Output of a DFT surrogate for possibly hypothetical materials

Task: estimate the ML-r²SCAN+rVV10 result for Mo(110) on B-ended MoB2(0001) (rhombohedral MoB2 structure) (remark: this method failed a lab check).
Answer: work of separation W_sep 5.3 J m⁻²

Task: estimate the ML-r²SCAN+rVV10 with HSE06 band edges result for As-site Si in As₂Se₃ (diarsenic triselenide) (space group C2/m) (remark: further charges may be stable).
Answer: (−1/0) level relative to the valence band maximum 0.7 eV

Q: What does ML-r²SCAN with hybrid band edges give for amorphous Al0.5Zr0.5N1.17 on monolayer MoTe2 (remark: a learned potential made the glass; this method failed a lab check)?
A: The electron barrier height is 0.8 eV.

Q: What does ML-r²SCAN+rVV10 give for the (112̄3) surface of Ca₃Al₃P₅ (space group R3̄c) (from the bulk band edges)?
A: The ionization energy is 4.5 eV.

Task: estimate the ML-r2SCAN result for Sr₂Nb₃SbO₈ (space group P1̄).
Answer: bulk modulus B0 102 GPa

Q: What does ML-HSE06 give for Ca₆ZrSe₈ (space group Fm3̄m)?
A: The predicted energy band gap is 2.6 eV.

Q: What does ML-r²SCAN+U give for AlIn₆Mo₂PO₁₆ (space group R3) (at 300 K)?
A: The isotopically pure lattice thermal conductivity is 3 W/m-K.

Task: estimate the ML-HSE06 result for Ag2NiW2O8 (space group P-1).
Answer: ε∞ 4.8

Q: What does ML-r2SCAN give for HfTiCr (space group Amm2)?
A: The predicted energy band gap is 0.0 eV.

Q: What does ML-r²SCAN+rVV10 give for Tb₂NI₃ (space group C2/m)?
A: The bulk modulus B0 is 26 GPa.

Q: What does ML-r²SCAN+rVV10 with HSE06 band edges give for I4/mcm SrS2(112) on P63mc BeO(10-10), fit 2?
A: The Ev(film) - Ev(substrate) is 4.1 eV.

Q: What does ML-r²SCAN+rVV10 with HSE06 band edges give for Cd(0001) on top of BaO-ended BaSnO₃(001)?
A: The n-SBH is -0.1 eV.